Estimates from a network trained on simulations for possibly hypothetical materials.

When amorphous Te61Al33Zn6 oxide is calculated with ML-r2SCAN meta-GGA (remark: a learned potential made the glass), the static relative permittivity εr is 14. We ran ML-r2SCAN meta-GGA on LaZn deposited on SiGe(110) and found that its interfacial energy is -1.0 J/m2.